Machine-learning estimates, not calculations

Formula, Functional, Remark, Work of separation [J m⁻²]
Co2MnSi(111) grown on Mg2Ge(111), surrogate r²SCAN+rVV10, this method failed a lab check: work of separation, 2.4
NbAu2(11-20) grown on YScO3(100), surrogate r²SCAN+rVV10, this method failed a lab check: work of separation, 1.7
CaTi2O4(021) grown on Te(10-10), surrogate r²SCAN+rVV10, this method failed a lab check: work of separation, 2.1
Zr(0001) grown on NaI(100), surrogate r²SCAN+rVV10, this method failed a lab check: work of separation, 0.6